These calculated values have been blurred a little, so none is exact.

Question: For Sn_Al or Sn_Ga at the AlN/GaN(0001) interface (2.85 × 10¹⁴ atoms per square centimeter), what is the E_seg (relative to bulk GaN) in approximate r2SCAN? Answer: 0.2 eV.
The approximate HSE06 functional places the E_seg (relative to bulk GaAs) for In_Al or In_Ga at the Al0.25Ga0.75As/GaAs(001) interface (1.56 × 10¹⁴ atoms per square centimeter) at about -0.01 eV.
For Sb in place of Ge or Si at the interface of Si0.5Ge0.5 on Si(110) (1.19×10¹⁴ per cm²) (remark: the alloy is an ordered stand-in), the approximate HSE06 impurity energy at the interface relative to the Si interior is 0.0 eV.
We report the approximate r2SCAN E_seg (relative to bulk Si0.75Ge0.25) for Bi replacing Ge or Si at the interface between Si0.75Ge0.25 and the Si(110) substrate (1.19 × 10¹⁴ atoms per square centimeter) (remark: the alloy is an ordered stand-in) as about -0.05 eV.
In approximate r2SCAN, the E_seg (relative to bulk Al0.5Ga0.5As) associated with Si_Al or Si_Ga at the Al0.5Ga0.5As/GaAs(001) interface (0.78 × 10¹⁴ atoms per square centimeter) is -0.02 eV.
The table lists the approximate HSE06 E_seg (relative to bulk InP) for Bi_As or Bi_P at the In0.5Ga0.5As/InP(001) interface (1.43 × 10¹⁴ atoms per square centimeter) as 0.00 eV.
Evaluating the E_seg (relative to bulk In0.5Al0.5P) for Te replacing P at the interface between In0.5Al0.5P and the In0.5Ga0.5P(001) substrate (1.55 × 10¹⁴ atoms per square centimeter) with approximate r2SCAN gives -0.12 eV.
[approximate r2SCAN] The E_seg (relative to bulk In0.5Ga0.5As) for iron incorporated on aluminum, gallium or indium sites at the interface between In0.5Al0.5As and the In0.5Ga0.5As(001) substrate (1.44 × 10¹⁴ atoms per square centimeter) is about -0.04 eV.
The approximate r2SCAN functional places the E_seg (relative to bulk In0.5Al0.5P) for H_i at the In0.5Al0.5P/In0.5Ga0.5P(001) heterointerface (1.55 × 10¹⁴ atoms per square centimeter) at -0.06 eV.
